Y3Hf3CoO2 in Pmmm | ML-r²SCAN | Drude plasma frequency 2.7 eV
Sb3(Ti2O5)(TiO3)3F in P21 | ML-r²SCAN | effective mass of holes 4 m_0